## Li2YCeF8 in I-4
ML-r2SCAN+U results
estimated direct gap Eg^dir: 2.1 eV